Ac3Dy12Rh9Ru3Th (space group R3m) / ML-r²SCAN / universal anisotropy index A^U 0.285
Cd2GeSe4 (space group I-4) / ML-r²SCAN+rVV10 / universal anisotropy index A^U 1.23
YSc2Ru2 (space group P-1) / ML-r²SCAN / universal anisotropy index A^U 0.65
AuGaPdTi (space group I-4m2) / ML-r²SCAN / universal anisotropy index A^U 6.2
Al6Fe3Ga2Mn4V3 (space group P-3m1) / ML-r²SCAN / universal anisotropy index A^U 1.13
Cr3IrRu2 (space group P4/mmm) / ML-r²SCAN / universal anisotropy index A^U 0.65
GaLa3Sb2UZr (space group P-6) / ML-r²SCAN+rVV10 / universal anisotropy index A^U 0.34
C2Nb4SeSi (space group P-6m2) / ML-r²SCAN / universal anisotropy index A^U 0.44